Compound	Symmetry	Method	Result
ordered Ca0.5Sr0.5Si2O2N2	P1	ML-HSE06 hybrid DFT	ε∞ 3.23
Ca2PtO4	I-42d	ML-HSE06 hybrid DFT	ε∞ 4.46
BiMgO3	R-3	ML-r2SCAN meta-GGA	ε∞ 5.74
Cl5ORb2Ta	I4mm	ML-HSE06 hybrid DFT	ε∞ 2.82
Be3Cu3Ga3In4Se15	I-42d	ML-r2SCANh	ε∞ 7.05
ordered Na0.5Li0.5ZnAs	I-42d	ML-r2SCAN meta-GGA	ε∞ 10.4
BaRa2Ta3Cu3S12	P-1	ML-r2SCAN meta-GGA	optical dielectric constant calculated with r2SCAN 5.45
LaO3Sc	R-3	ML-r2SCAN meta-GGA	optical dielectric constant calculated with r2SCAN 4.32
Ga2Si3O8	P-1	ML-HSE06, on the structure from r2SCANh	high-frequency dielectric constant (HSE06) 2.72
CuRbS3Zr	Cmcm	ML-r2SCAN meta-GGA	optical dielectric constant calculated with r2SCAN 7.08
F5InPd	C2/c	ML-r2SCAN meta-GGA	optical dielectric constant calculated with r2SCAN 2.75
F8Mg3Na2	R-3m	ML-r2SCAN meta-GGA	ε∞ 1.86
ordered Zn0.5Mg0.5PtO3	Cmmm	ML-HSE06 hybrid DFT	ε∞ 5.84
BeCa7O40Si16	P2	ML-r2SCAN meta-GGA	ε∞ 2.62
MgMnMo3O8	P63mc	ML-HSE06 hybrid DFT	ε∞ 5.38
ordered In2CTe0.5Se0.5S	Cm	ML-HSE06+D3	ε∞ 8.4
FeGa2Ge3S9Se	P-4m2	ML-r2SCAN meta-GGA	optical dielectric constant calculated with r2SCAN 6.07
CdMn2S2Se2Sn	Fmm2	ML-r2SCAN meta-GGA	ε∞ 7.98
Mn2N2O14P2Sr	P-1	ML-HSE06 hybrid DFT	ε∞ 3.23
O8SrTiV2	C2/c	ML-r2SCAN meta-GGA	ε∞ 4.24
ordered CaHg0.5Zn0.5S2	I-4	ML-r2SCAN and r2SCAN+rVV10	ε∞ 4.81
Li7O6Sb	R3	ML-HSE06 hybrid DFT	ε∞ 2.92
Ba2BiIrO6	P-1	ML-HSE06 hybrid DFT	ε∞ 7.35
CaO3Ti	Pbcm	ML-HSE06 hybrid DFT	ε∞ 4.91
Sr3Ag6Te4S2	P21	ML-HSE06 hybrid DFT	ε∞ 7.41
ZrWO4	R-3m	ML-r2SCAN+U	ε∞ 6.47
BaLi4CaF8	P4122	ML-HSE06, on the structure from r2SCAN+U	ε∞ 2.11
CsNa3V4O12·4H2O	Imm2	ML-r2SCAN meta-GGA	ε∞ 2.89
NiO4W	P2/c	ML-HSE06 hybrid DFT	ε∞ 4.88
BaGa2O4	P2_1/m	ML-r2SCAN meta-GGA	optical dielectric constant calculated with r2SCAN 3.69
BeCuGaS4Zn	P222_1	ML-r2SCAN meta-GGA	optical dielectric constant calculated with r2SCAN 6.17
CaCO3	P321	ML-r2SCAN meta-GGA	ε∞ 2.62